Machine-learning estimates, not calculations

Crystal & Symmetry & System & Theory & Remark & Result \\
\hline
3C-SiC & F-43m, no. 216 & phosphorus–vacancy complex (P(Si)–Va(Si)) & surrogate HSE & shallow levels aren't counted & (0/-) level's depth below the conduction band minimum 0.3 eV \\
ordered Hf0.5Zr0.5O2 & Pc, no. 7 & zinc–manganese complex (Zn(Zr)–Mn(i)), chemically ordered alloy & estimated HSE & shallow levels aren't counted & (+/0) level relative to the valence band maximum 2.67 eV \\
cubic CdTe & - & magnesium–lithium complex (Mg(Cd)–Li(i)) & estimated HSE & - & binding energy of the complex for p-type limit, E_F = E_v (isolated defects minus complex) 0.02 eV \\
wurtzite AlN & P6_3mc, no. 186 & manganese–nitrogen complex (Mn(Al)–N(i)) & surrogate HSE & shallow levels aren't counted & (2+/+) level relative to the valence band maximum 0.57 eV \\
alpha-Al2O3 & - & arsenic–lanthanum complex (As(Al)–La(Al)) & ML-estimated HSE & - & binding energy of the complex for As(Al)[0] + La(Al)[0] -> (As(Al)–La(Al))[0] (isolated defects minus complex) 0.32 eV \\
rhombohedral LaAlO3 & R-3c, no. 167 & diffusion of interstitial silver, q = 0 & estimated HSE & - & migration barrier 1.16 eV \\
wurtzite GaN & - & silicon–strontium complex (Si(Ga)–Sr(Ga)) & ML-predicted HSE & - & binding energy of the complex for Si(Ga)[+] + Sr(Ga)[-] -> (Si(Ga)–Sr(Ga))[0] (isolated defects minus complex) 0.69 eV \\
zircon-type HfSiO4 & I4_1/amd, no. 141 & diffusion of interstitial nitrogen, q = +1 & estimated r²SCAN & - & migration barrier 1.87 eV \\
B3 aluminum arsenide & - & pair made of bromine on the arsenic site and sulfur on the arsenic site & surrogate HSE & - & binding energy of the complex for neutral defects (isolated defects minus complex) 0.3 eV \\
diamond cubic Si & Fd-3m, no. 227 & silver–gold complex (Ag(Si)–Au(Si)) & estimated HSE & shallow levels aren't counted & (+/0) level relative to the valence band maximum 0.09 eV \\
cubic Y2O3 & - & gallium–nitrogen complex (Ga(Y)–N(O)) & surrogate HSE & - & binding energy of the complex for Ga(Y)[0] + N(O)[3+] -> (Ga(Y)–N(O))[3+] (isolated defects minus complex) 2.05 eV \\
α-quartz SiO2 & P3_221, no. 154 & diffusion of interstitial antimony, q = +1 & ML-predicted r²SCAN & - & migration barrier 0.58 eV \\
ferroelectric orthorhombic HfO2 & - & indium–magnesium complex (In(Hf)–Mg(Hf)) & ML-predicted HSE & shallow levels aren't counted & (+/0) level relative to the valence band maximum 0.64 eV \\
cuprite Cu2O & - & lithium–antimony complex (Li(Cu)–Sb(Cu)) & surrogate HSE & - & binding energy of the complex for neutral defects (isolated defects minus complex) 0.14 eV \\
antiferrodistortive SrTiO3 & - & aluminum–iron complex (Al(Sr)–Fe(Ti)) & surrogate HSE & shallow levels aren't counted & (+/0) level's depth below the conduction band minimum 2.51 eV \\
c-In2O3 & - & fluorine–rhenium complex (F(O)–Re(In)) & ML-estimated HSE & - & binding energy of the complex for neutral defects (isolated defects minus complex) -0.26 eV \\